Values estimated by a neural network for known or invented materials (not calculations).

C32H26N2O12 in No. 6, Cl replacing O
functional: ML-r2SCAN with HSE06 band edges
remark: further charges may be stable
transition level above valence band (+1/0): 1.2 eV

Y5TiAg3Pd2 in No. 140
functional: ML-r²SCAN
predicted band gap: 0.0 eV

non-crystalline SrO–SiO2–Al2O3–Y2O3 (42.4 mol% SrO, 36.4 mol% SiO2, 14.5 mol% Al2O3, 6.7 mol% Y2O3)
functional: ML-HSE06
remark: a learned potential made the glass
predicted gap with tail states: 5.3 eV

Na4RuH6 in No. 146
functional: ML-r2SCAN+rVV10, quasi-harmonic to first order
mean linear thermal expansion at 300 K by r2SCAN: 29 10⁻⁶/K

ordered Mg0.75Hg0.25Te in No. 215, Ni replacing Mg
functional: ML-r2SCAN+rVV10 with HSE06 band edges
remark: further charges may be stable
transition level above valence band (+1/0): 0.3 eV

Sr0.5Pb0.5SnO3/PbSnO3 on Sr0.5Pb0.5SnO3(001)
functional: an ML model of a dielectric-dependent hybrid with spin–orbit coupling
remark: this method failed a lab check
hole barrier from the first layer into the second: -0.1 eV

SiO2 in I-42d, N on O's site
functional: ML-HSE06
remark: further charges may be stable
transition level above valence band (0/-1): 3.9 eV

Ir(111)–CaTiO3(001) interface
functional: ML-r2SCAN+rVV10 with HSE06 band edges
electron barrier: 0.6 eV